Surrogate-model predictions

## Fm-3m Cu(110) on F-43m TiPtGe(110)
ML-r²SCAN+rVV10 results
remark: this method failed a lab check: work of separation
ideal work of separation: 3.36 J m⁻²

## In(101) (I4/mmm) on top of YGe₃(001) (Cmcm)
ML-r²SCAN+rVV10 results
ideal work of separation: 1.25 J m⁻²

## 6H SiC(0001)B on top of Li₂O(111) (Fm-3m)
ML-r²SCAN+rVV10 results
ideal work of separation: 2.02 J m⁻²

## LaGa₂(0001) (P6/mmm) on top of In(101) (I4/mmm)
ML-r²SCAN+rVV10 results
ideal work of separation: 1.95 J m⁻²

## P63/mmc Ti2AlN(10-10) on R-3 Y6WO12(11-20)
ML-r²SCAN+rVV10 results
remark: this method failed a lab check: work of separation
ideal work of separation: 1.06 J m⁻²

## CaSe(100) (Fm-3m) on top of AlF₃(0001) (R-3c)
ML-r²SCAN+rVV10 results
ideal work of separation: 0.37 J m⁻²

## Nb₃Sn(111) (Pm-3n) on top of CaO₂H₂(0001) (P-3m1)
ML-r²SCAN+rVV10 results
remark: this method failed a lab check: work of separation
ideal work of separation: 0.91 J m⁻²

## C(0001) (P6₃/mmc) on top of TiSe(10-10) (P6₃/mmc)
ML-r²SCAN+rVV10 results
ideal work of separation: 0.32 J m⁻²

## YbSi₂(11-21) (P6/mmm) on top of V₅Si₃(100) (I4/mcm)
ML-r²SCAN+rVV10 results
ideal work of separation: 3.9 J m⁻²

## Al(110) (Fm-3m) on top of NdHg(110) (Pm-3m)
ML-r²SCAN+rVV10 results
ideal work of separation: 1.84 J m⁻²

## Imma Zn2SnO4(001) [spinel (100)] on I-42d CuInTe2(001)
ML-r²SCAN+rVV10 results
ideal work of separation: 1.02 J m⁻²

## VB(010) (Cmcm) on top of ZrO₂(111) (Fm-3m)
ML-r²SCAN+rVV10 results
remark: this method failed a lab check: work of separation
ideal work of separation: 2.55 J m⁻²